Properties predicted by machine learning for materials that may not exist:

At the ML-r²SCAN+D3 level, amorphous Ga–Ge–S (12 at.% Ga, 10 at.% Ge and 78 at.% S) (remark: a learned potential made the glass) shows a predicted bandgap without tail states of 1.88 eV. According to ML-r²SCAN, amorphous Si51Ta31Y11Sc7 oxynitride with 13% N (remark: a learned potential made the glass) has a predicted electronic band gap taking tail states into account of 3.22 eV. According to ML-r²SCAN+D3, amorphous SiTe (atomic ratio Si:Te = 50:50) (remark: a learned potential made the glass) has a predicted bandgap without tail states of 1.31 eV. According to ML-r²SCAN+D3, amorphous Ge17Ga14Te69 (remark: a learned potential made the glass) has a predicted bandgap without tail states of 0.96 eV. According to ML-r²SCAN, amorphous SiTaOx (Si:Ta = 52:48) (remark: a learned potential made the glass) has a predicted electronic band gap taking tail states into account of 4.00 eV. According to ML-r²SCAN+D3, amorphous C39Ge19Sb35Se7 (remark: a learned potential made the glass) has a predicted bandgap without tail states of 1.47 eV. According to ML-r²SCAN+D3, amorphous Ge–Si–Te (16 at.% Ge, 25 at.% Si and 59 at.% Te) (remark: a learned potential made the glass) has a predicted bandgap without tail states of 1.20 eV. At the ML-HSE level, amorphous Al44Ti36As20 oxide (remark: a learned potential made the glass) shows a predicted electronic band gap taking tail states into account of 4.28 eV. According to ML-r²SCAN+D3, amorphous Si8Ge13As6Te73 (remark: a learned potential made the glass) has a predicted bandgap without tail states of 1.01 eV. At the ML-r²SCAN level, amorphous Ta-Si-Ti-O-N (cation ratio Ta:Si:Ti = 36:33:31, N/(N+O) = 0.1) (remark: a learned potential made the glass) shows a predicted electronic band gap taking tail states into account of 2.70 eV. At the ML-HSE level, amorphous Al-Si-Ta-O-N (cation ratio Al:Si:Ta = 45:40:15, N/(N+O) = 0.21) (remark: a learned potential made the glass) shows a predicted electronic band gap taking tail states into account of 4.00 eV. At the ML-HSE level, amorphous As–Te–S (50 at.% As, 47 at.% Te and 3 at.% S) (remark: a learned potential made the glass) shows a predicted bandgap without tail states of 1.39 eV.